# Values estimated by a neural network for known or invented materials (not calculations)

- ZnTe (110) [F-43m] with a Ca3WO6 (10-1) [P21/c] overlayer: ML-r²SCAN+rVV10 with HSE06 band edges valence band discontinuity ΔEv (positive if higher in Ca3WO6) -3.0 eV